These calculated values have been blurred a little, so none is exact

| crystal | symmetry | system | functional | remark | result |
|---|---|---|---|---|---|
| zinc-blende AlAs | F-43m | Te on As's site next to a vacancy of As | approximate HSE06 | Te_As–v_As can rearrange into a lower defect | complex binding energy (neutral defects, > 0 is attractive) 2.02 eV |
| 4H-SiC | P63mc | F on C's site next to a vacancy of C | approximate HSE06 | - | complex binding energy (F_C (q = +1) + v_C (q = -2) -> (F_C–v_C) (q = -1), > 0 is attractive) 2.6 eV |